Calculated results with some random noise added

Q: What does approximate HSE06 give for the O_i–Te_Si pair in silicon?
A: The binding energy of the complex (positive = bound) for EF at the VBM is -0.1 eV.

Q: What does approximate HSE06 give for the V_O–Ge_Al pair in alpha-alumina (space group No. 167) (remark: Ge_Al–v_O can rearrange into a lower defect)?
A: The binding energy of the complex (positive = bound) for Ge_Al^{•} + V_O^{••} → (Ge_Al–V_O)^{•••} is -1.07 eV.

Q: What does approximate HSE06 give for Ga on Mg's site next to Li on Mg's site in MgO (space group Fm-3m)?
A: The binding energy of the complex (positive = bound) for neutral pair from neutral constituents is 5.8 eV.

Q: What does approximate HSE06 give for the Zn_Ga–Li_Ga pair in gallium nitride?
A: The binding energy of the complex (positive = bound) for EF at the CBM is -1 eV.

Q: What does approximate HSE06 give for the V_Zn–Cu_Zn pair in zinc oxide?
A: The binding energy of the complex (positive = bound) for EF at the VBM is 0.34 eV.

Q: What does approximate HSE06 give for the F_O–Al_Ti pair in tetragonal strontium titanate (space group No. 140) (remark: sensitive to the host's soft mode; the perfect host can distort, which the reference lacks)?
A: The binding energy of the complex (positive = bound) for Al_Ti^{×} + F_O^{•} → (Al_Ti–F_O)^{•} is 0.32 eV.

Task: estimate the approximate HSE06 result for the Li_i–Sn_Ge pair in germanium.
Answer: binding energy of the complex (positive = bound) for Sn_Ge^{×} + Li_i^{•} → (Sn_Ge–Li_i)^{•} -0.16 eV

Task: estimate the approximate HSE06 result for the Si_Ge–N_O pair in rutile germanium dioxide.
Answer: binding energy of the complex (positive = bound) for EF at midgap -0.25 eV

Q: What does approximate HSE06 give for the Sn_In–Sn_In pair in IGZO (space group No. 10) (ordered alloy)?
A: The binding energy of the complex (positive = bound) for neutral pair from neutral constituents is -0.39 eV.

Task: estimate the approximate HSE06 result for the F_i–Nb_Hf pair in m-hafnium oxide (remark: Nb_Hf–F_i can rearrange into a lower defect; F_i can rearrange into a lower defect).
Answer: binding energy of the complex (positive = bound) for EF at midgap 0.01 eV

Task: estimate the approximate HSE06 result for the H_i–Re_Mo pair in 2H-molybdenum disulfide (space group No. 194) (remark: the donor level of Re_Mo is probably too deep).
Answer: binding energy of the complex (positive = bound) for EF at the CBM 0.51 eV

Q: What does approximate HSE06 give for the V_Sc–Zr_Sc pair in cubic scandium oxide (remark: the host may rearrange around Zr_Sc–v_Sc(+2); the host may rearrange around v_Sc(+1))?
A: The binding energy of the complex (positive = bound) for Zr_Sc^{•} + V_Sc^{•} → (Zr_Sc–V_Sc)^{••} is 0.89 eV.

Q: What does approximate HSE06 give for the F_i–F_i pair in alpha-quartz silica (space group No. 154) (remark: the host may rearrange around F_i–F_i(0); F_i(+1) can rearrange into a lower defect; F_i can rearrange into a lower defect)?
A: The binding energy of the complex (positive = bound) for EF at the VBM is 0.53 eV.

Task: estimate the approximate HSE06 result for the H_i–B_N pair in hexagonal boron nitride.
Answer: binding energy of the complex (positive = bound) for B_N^{×} + H_i^{•} → (B_N–H_i)^{•} 0.61 eV

Task: estimate the approximate HSE06 result for F on O's site next to a vacancy of Zr in ZrSiO4 (space group I41/amd) (remark: the host may rearrange around F_O–v_Zr(+2); a lower state of F_O–v_Zr(+2) may be missing; the host may rearrange around v_Zr(+1); a lower state of v_Zr(+1) may be missing).
Answer: binding energy of the complex (positive = bound) for EF at the VBM 1.42 eV

Task: estimate the approximate HSE06 result for the O_i–V_Si pair in 4H-silicon carbide (space group No. 186) (remark: v_Si–O_i(-2) can rearrange into a lower defect; v_Si–O_i can rearrange into a lower defect; v_Si can rearrange into a lower defect).
Answer: binding energy of the complex (positive = bound) for V_Si′′ + O_i^{×} → (V_Si–O_i)′′ 2.01 eV